Estimated by a model fitted to DFT

{"formula": "Y₂GeO₅(20-1) on a CaSO₄(001) substrate", "xc": "surrogate r2SCAN+rVV10", "work of separation [J m-2]": 1.03}